{"compound": "Zn₂S₃", "space_group": "P3̄m1, no. 164", "method": "ML-DFT (r2SCAN)", "hydrostatic bulk modulus [GPa]": 44}
{"compound": "Ti₄Na₅In", "space_group": "Pmmm, no. 47", "method": "ML-DFT (r2SCAN)", "hydrostatic bulk modulus [GPa]": 27}
{"compound": "PaSbIr₃O₁₁", "space_group": "P1̄, no. 2", "method": "ML-DFT (r2SCAN)", "hydrostatic bulk modulus [GPa]": 207}
{"compound": "C4H6La6O3", "space_group": "C2/c", "method": "ML-r2SCAN+rVV10", "hydrostatic bulk modulus [GPa]": 73}
{"compound": "Ca5HgAu4", "space_group": "P4/mmm", "method": "ML-DFT (r2SCAN)", "hydrostatic bulk modulus [GPa]": 51}
{"compound": "BaMgPdIn₅", "space_group": "Imm2, no. 44", "method": "ML-DFT (r2SCAN)", "hydrostatic bulk modulus [GPa]": 49}
{"compound": "Bi₆MnTe₁₀", "space_group": "R3̄m, no. 166", "method": "ML-r2SCAN+rVV10", "hydrostatic bulk modulus [GPa]": 30}
{"compound": "Y5Mg12SiC", "space_group": "Pm-3m", "method": "ML-DFT (r2SCAN)", "hydrostatic bulk modulus [GPa]": 49}
{"compound": "calcium molybdate", "space_group": "Cmmm, no. 65", "method": "ML-r2SCAN+U", "hydrostatic bulk modulus [GPa]": 124}
{"compound": "Ca₂MnSi₂", "space_group": "C2/m, no. 12", "method": "ML-DFT (r2SCAN)", "hydrostatic bulk modulus [GPa]": 58}
{"compound": "Y₅SiSe₄", "space_group": "I4̄2d, no. 122", "method": "ML-DFT (r2SCAN)", "hydrostatic bulk modulus [GPa]": 76}
{"compound": "Ca₂NiAu₃Sc₄", "space_group": "P4̄m2, no. 115", "method": "ML-DFT (r2SCAN)", "hydrostatic bulk modulus [GPa]": 74}
{"compound": "BaYGa", "space_group": "P4/nmm, no. 129", "method": "ML-DFT (r2SCAN)", "hydrostatic bulk modulus [GPa]": 30}
{"compound": "AgCu₂InSe₄", "space_group": "R3̄m, no. 166", "method": "ML-DFT (r2SCAN)", "hydrostatic bulk modulus [GPa]": 71}
{"compound": "HfPbO₄", "space_group": "P4₁, no. 76", "method": "ML-DFT (r2SCAN)", "hydrostatic bulk modulus [GPa]": 169}
{"compound": "BaGa2Ge2O8", "space_group": "C2/c", "method": "ML-DFT (r2SCAN)", "hydrostatic bulk modulus [GPa]": 67}